Values estimated by a neural network for possibly hypothetical materials (not first-principles results):

With ML-r2SCAN+rVV10, we obtain for Al2As2CaP2 [No. 166] a shear modulus G of 44.0 GPa. Calculations on Br6Rb2U [No. 14] with ML-r2SCAN+U yield a shear modulus G of 4.84 GPa. Calculations on HfO5Sc2 [No. 36] with ML-r2SCAN yield a shear modulus G of 70 GPa. Calculations on La2PtSn6 [No. 38] with ML-r2SCAN+rVV10 yield a shear modulus G of 39.9 GPa. Calculations on Au6Ca5Cu4Pd5Zn10 [No. 1] with ML-r2SCAN yield a shear modulus G of 25.5 GPa. With ML-r2SCAN+rVV10, we obtain for BiFSe2Sr [No. 31] a shear modulus G of 20.1 GPa. With ML-r2SCAN+rVV10, we obtain for MgSn3Se4 [R-3m] a shear modulus G of 31.5 GPa. With ML-r2SCAN+rVV10, we obtain for Mg3P4Y2 [No. 187] a shear modulus G of 47.7 GPa. Calculations on ordered Tc2Te4.5Se2.5S3Mo3 [No. 6] with ML-r2SCAN+rVV10 yield a shear modulus G of 28.6 GPa. Calculations on In4NTc4 [No. 166] with ML-PBEsol yield a shear modulus G of 56 GPa. Calculations on Au2La3Sn7 [No. 65] with ML-r2SCAN yield a shear modulus G of 24.6 GPa. With ML-r2SCAN, we obtain for Ba2CaCo4SnP2 [I4mm] a shear modulus G of 31.1 GPa.